ML-r²SCAN gives a neutral Vac_Pd center in NiPd₃Ge₂ (No. 72) (Pd-rich) a defect formation energy of 1.2 eV.
ML-r²SCAN predicts that a neutral Vac_La center in La₁₈Ni₁₂O₄₁ (No. 8) (La-rich) has a defect formation energy of 8.9 eV.
ML-r²SCAN predicts that a neutral Vac_Zn center in CoZn₄ (No. 152) (Zn-rich) has a defect formation energy of 0.8 eV.
ML-r2SCAN+rVV10 predicts that a neutral Vac_P center in BeInAlSiP₄ (No. 82) (P-rich) has a defect formation energy of 3.3 eV.
ML-r²SCAN gives a neutral Vac_Ga center in Mg₂GaAsN₄ (No. 31) (Ga-rich) a defect formation energy of 7.2 eV.
ML-r²SCAN predicts that a neutral Vac_Mo center in wurtzite-derived Zn₃MoN₄ (Mo-rich) has a defect formation energy of 7.6 eV.
ML-r²SCAN predicts that a neutral Vac_N center in ZrCu₃N₆ (No. 148) (N-rich) has a defect formation energy of -0.3 eV.
ML-r²SCAN gives a neutral Vac_S center in BaS (barium sulphide) (No. 225) (S-rich) a defect formation energy of 5.1 eV.
ML-r²SCAN gives a neutral Vac_Si center in Ba₃Ga₃Si (No. 44) (Si-rich) a defect formation energy of 1.7 eV.
ML-r²SCAN gives a neutral Vac_O center in LiMg₆InO₈ (No. 225) (O-rich) a defect formation energy of 5.4 eV.
ML-r²SCAN predicts that a neutral Vac_La center in LaFe₄P₂ (No. 136) (La-rich) has a defect formation energy of 3.5 eV.
ML-r²SCAN gives a neutral Vac_Al center in LaW₂Al₂₀ (No. 227) (Al-rich) a defect formation energy of 0.7 eV.